Estimates for ideal, clean interfaces

P6$_3$/mmc MoTe$_2$(0001) grown on R$\bar{3}$m RbTbSe$_2$(11$\bar{2}$0)
functional: ML-estimated r²SCAN+rVV10
work of separation: 0.35 J/m²

I4$_1$/amd Sn(110) grown on P6$_3$/mmc Mg(0001)
functional: ML-estimated r²SCAN+rVV10
work of separation: 1.29 J/m²

P63/mmc Ta3AlC2(0001) on Pm-3m ZrRh3(110)
functional: ML-estimated r²SCAN+rVV10
work of separation: 5.76 J/m²

C2/m Ga2O3(100) on Fm-3m NiO(100)
functional: ML-estimated r²SCAN+rVV10
work of separation: 2.24 J/m²

P6/mmm FeSn(10$\bar{1}$0) grown on Pna2$_1$ MgGeN$_2$(100)
functional: ML-estimated r²SCAN+rVV10
remark: this method failed a lab check: work of separation
work of separation: 1.61 J/m²

P63/mmc Ta4AlC3(0001) on P63/mmc ZrNi3(0001)
functional: ML-estimated r²SCAN+rVV10
work of separation: 4.73 J/m²

P6/mmm BaAg$_5$(0001) grown on I4/mmm VNi$_3$(112)
functional: ML-estimated r²SCAN+rVV10
work of separation: 2.7 J/m²

Pm$\bar{3}$m TiRu(111) grown on R$\bar{3}$m Bi(0001)
functional: ML-estimated r²SCAN+rVV10
work of separation: 2.54 J/m²